Estimates from a network trained on simulations for known or invented materials.

PrYbSe3 (Cmcm, #63) was studied in ML-r2SCAN+rVV10, where its reflectance (633 nm) equals 20.3 %.